MgBaS6Si2    ML-estimated transverse velocity    2546 m/s

Hg3RbI6Br    ML-estimated transverse velocity    1064 m/s